Machine-learning estimates, not calculations

h-BN (space group P63/mmc), 1NN complex of the Nb-on-B substitution with Ca occupying one B site by estimated HSE06 (remark: shallow levels aren't counted) → energy of the +1/0 transition above the valence band top 2.81 eV
4H-SiC (space group P63mc), nearest-neighbour pair of one Co atom in an interstitial position and the Al_Si substitutional defect by ML-estimated HSE06 (remark: shallow levels aren't counted) → position of the 0/-1 level above the VBM 3.01 eV
rhombohedral LaAlO3 (space group R-3c), nearest-neighbour pair of As occupying one O site and a single Ni interstitial by ML-HSE06 (remark: shallow levels aren't counted) → transition level above valence band (+7/+5) 0.79 eV
cubic In2O3, copper substituting for indium next to tin in place of one indium atom by ML-predicted HSE06 (remark: shallow levels aren't counted) → (+2/+1) level measured from the valence band maximum 0.17 eV
wurtzite GaN, P substituting for N paired with a Fe_i interstitial by ML-predicted HSE06 (remark: shallow levels aren't counted) → ε(+1/0) above the valence band maximum 2.67 eV
MgO (space group Fm-3m), Sc on Mg's site next to interstitial vanadium (V, which isn't a vacancy) by ML-HSE06 (remark: shallow levels aren't counted) → acceptor ionization energy (0/−) 6.32 eV
wurtzite BeO, substitutional Si on the Be site paired with Y on the Be sublattice at nearest-neighbour distance by estimated HSE06 (remark: shallow levels aren't counted) → transition level above valence band (+1/-1) 7.45 eV
α-Al2O3, Sn_Al substitution next to a Ni interstitial by estimated HSE06 (remark: shallow levels aren't counted) → ε(0/-1) above the valence band maximum 5.71 eV
silicon, Ag on Si's site next to Se on Si's site by ML-predicted HSE06 (remark: shallow levels aren't counted) → ε(+2/+1) above the valence band maximum 0.02 eV
rutile GeO2 (space group P42/mnm), Ca on Ge's site next to La on Ge's site by estimated HSE06 (remark: shallow levels aren't counted) → position of the 0/-1 level above the VBM 1.09 eV
monoclinic ZrO2, O interstitial next to a single Y atom replacing Zr by ML-HSE06 (remark: shallow levels aren't counted) → energy of the +1/-1 transition above the valence band top 1.24 eV
ceria (CeO2), Sc-on-Ce substitution next to a single Cl interstitial by estimated HSE06 (remark: shallow levels aren't counted) → transition level for 0/-1 relative to the VBM 2.64 eV